# Properties predicted by machine learning (not first-principles results)

a Ba(110)/ZnO(10−10) stack was studied in ML-r2SCAN+rVV10 (remark: this method failed a lab check), where its effective work of adhesion min(W_sep, 2γ_metal) equals 0.84 J/m².

Within ML-r2SCAN+rVV10, Cd(0001) on ZnGa2O4(001) (spinel structure) (remark: this method failed a lab check) is found to have an effective work of adhesion min(W_sep, 2γ_metal) of 0.78 J/m².

a Pt(111)/Mo₂C(111) stack was studied in ML-r2SCAN+rVV10 (remark: this method failed a lab check), where its effective work of adhesion min(W_sep, 2γ_metal) equals 4.12 J/m².

Within ML-r2SCAN+rVV10, RuAl(110) on LiGaO2(100) (β-NaFeO2 structure) (remark: this method failed a lab check) is found to have an effective work of adhesion min(W_sep, 2γ_metal) of 2.01 J/m².

Within ML-r2SCAN+rVV10, an Au(111)/WO₃(−101) stack (remark: this method failed a lab check) is found to have an effective work of adhesion min(W_sep, 2γ_metal) of 0.416 J/m².

Within ML-r2SCAN+rVV10, a Pt(111)/Ta-terminated Ta₂AlC(0001) stack (remark: this method failed a lab check) is found to have an effective work of adhesion min(W_sep, 2γ_metal) of 4.16 J/m².

an Ir(001)/Al₂SiO₅(001) stack was studied in ML-r2SCAN+rVV10 (remark: this method failed a lab check), where its effective work of adhesion min(W_sep, 2γ_metal) equals 1.26 J/m².

Within ML-r2SCAN+rVV10, Pt(111) on Mo-ended Mo3Si(001) (A15 structure) (remark: this method failed a lab check) is found to have an effective work of adhesion min(W_sep, 2γ_metal) of 4.24 J/m².